Values estimated by a neural network for materials that may not exist (not simulated directly):

Calculations on the Pt3Sn/Si (111) metal-semiconductor junction with ML-r2SCAN meta-GGA yield an interfacial energy σ of -1.22 J/m².
With ML-HSE06 + SOC, we obtain for the Al0.5625In0.4375As/In0.375Al0.375Ga0.25P interface on InAs(001) (remark: this method failed a lab check) a hole barrier from In0.4375Al0.5625As into In0.375Al0.375Ga0.25P of 0.06 eV.
With ML-HSE06 hybrid DFT, we obtain for Ca2YGa3ZrSi2O14 (C2) (remark: without LO-TO splitting) a highest Γ-point phonon frequency of 997 cm⁻¹.
Calculations on orthorhombic HfScBaAsSe3 (Pnma) with ML-r2SCAN meta-GGA yield an effective mass of holes of 0.45 m₀.
Calculations on silicon in hexagonal close-packed cobalt at 400 K with ML-r2SCAN meta-GGA yield a ΔG_seg (bulk → GB) of -0.28 eV.
Calculations on U6Lu5Te7 (C222) with ML-r2SCAN+rVV10, from the Fermi surface yield a mean plasma energy ħω_p of 1.88 eV.
Calculations on tetragonal ordered RhTeI0.5Cl0.5 (P-421m) (at T = 300 K) with ML-r2SCAN+rVV10 yield an isotopically pure lattice thermal conductivity of 5.8 W m⁻¹ K⁻¹.
Calculations on the (211) surface of ZnBe7Cu8Sn16P32 (P-4) with ML-r2SCAN meta-GGA yield an E_surf of 0.86 J/m².
With ML-r2SCAN+rVV10, we obtain for β-NaFeO2-structured LiGaO2 (100) covered by Ag (001) (remark: this method failed a lab check) a reversible work per unit area to separate the interface into two free surfaces of 1.29 J/m².
With ML-r2SCAN+rVV10 with HSE06 band edges, we obtain for NiAl (110) deposited on CaHI (001) (remark: this method failed a lab check) an n-type SBH of 1.87 eV.
Calculations on the GaAs/In0.25Al0.0625Ga0.6875As interface on In0.475Al0.525As(110) with ML-HSE06 + SOC (remark: this method failed a lab check) yield an electron barrier from GaAs into In0.25Al0.0625Ga0.6875As of 0.00 eV.
With ML-r2SCAN with HSE06's shift, we obtain for melt-quenched amorphous 71HfO2–29GeO2 (mol%) (remark: a learned potential made the glass; this method failed a lab check) a predicted Tauc band gap of 5.26 eV.
With ML-r2SCAN+rVV10, we obtain for Cu(001) on Mo2C(110) (ζ-Fe2N structure) (remark: this method failed a lab check) a reversible work per unit area to separate the interface into two free surfaces of 3.47 J/m².
Calculations on HfSi (110) deposited on Sr3Sn2O7 (100) with ML-r2SCAN+rVV10 with HSE06 band edges (remark: this method failed a lab check) yield an n-type SBH of 0.05 eV.
Calculations on the NbNi3/CdS (0001) metal-semiconductor junction with ML-r2SCAN with HSE06 band edges (remark: this method failed a lab check) yield an n-type SBH of -0.05 eV.
Calculations on the tetragonal Y4CSb2(001) surface (I4/mmm) with ML-r2SCAN meta-GGA yield an E_surf of 0.56 J/m².
With ML-r2SCAN+rVV10, we obtain for the trigonal ZnCd2Br6(0001) surface (P-31m) a valence band maximum below the vacuum level of 7.41 eV.
With ML-r2SCAN meta-GGA, we obtain for melt-quenched amorphous 34.3Y2O3–50.7GeO2–14.9La2O3 (mol%) (remark: a learned potential made the glass) a predicted band gap including tail states of 4.02 eV.
With ML-HSE06 + SOC, we obtain for the In0.3125Ga0.6875As0.3125Sb0.6875/InP interface on GaSb(001) (remark: this method failed a lab check) a hole barrier from In0.3125Ga0.6875As0.3125Sb0.6875 into InP of 0.70 eV.
Calculations on orthorhombic SrB4S7 (Pmn21) with ML-HSE06 hybrid DFT yield a high-frequency dielectric constant ε_∞ of 5.62.
Calculations on melt-quenched amorphous Si0.79Ti0.14Y0.07O1.554N0.274 with ML-HSE06 hybrid DFT (remark: a learned potential made the glass) yield a predicted band gap including tail states of 3.59 eV.
With ML-r2SCAN+rVV10 with HSE06 band edges, we obtain for C (001) (diamond type) covered by CoAl (110) an n-type SBH of 4.39 eV.
With ML-r2SCAN+rVV10 with HSE06 band edges, we obtain for V_Si in tetragonal Al2SiTe (I-42d) (at the chemical potential limit most favorable to the defect) (remark: further charges may be stable) a defect formation energy E^f for a mid-gap Fermi level of 2.53 eV.
With ML-r2SCAN+U+rVV10, we obtain for monoclinic AuCuI6 (C2/m) a predicted E_g of 0.29 eV.
With ML-r2SCAN+rVV10, we obtain for orthorhombic MnCs2F8 (Pnma) a bulk elastic modulus of 21.6 GPa.
With ML-r2SCAN meta-GGA, we obtain for monoclinic Sc16Si3Ir4Rh (C2) a ΔH_f of -0.76 eV atom⁻¹.
With ML-r2SCAN+rVV10 with HSE06 band edges, we obtain for MgGeAs2 (001) covered by BaZnOS (010) a hole barrier from BaZnOS into MgGeAs2 of -1.75 eV.
With ML-r2SCAN meta-GGA, we obtain for the Si–Tm antisite pair in orthorhombic Co10Fe3Tm6Si19 (P2221) (charge: 0) a site-exchange energy for two neighboring atoms of 3.10 eV.
Calculations on triclinic Ag2PSe5 (P1) with ML-r2SCAN+rVV10 yield an effective mass of electrons of 0.80 m₀.
With ML-r2SCAN+rVV10, we obtain for amorphous Hf69B17Ni14 oxynitride with 49% N (remark: a learned potential made the glass) a density (d) of 8.76 g/cc.
Calculations on melt-quenched amorphous Si0.79Bi0.13Y0.08O1.286N0.406 with ML-r2SCAN meta-GGA (remark: a learned potential made the glass) yield a predicted band gap including tail states of 2.88 eV.
Calculations on NdHg (100) deposited on cubic C (100) with ML-r2SCAN+rVV10 with HSE06 band edges (remark: this method failed a lab check; 4f levels left out) yield an n-type SBH of 4.30 eV.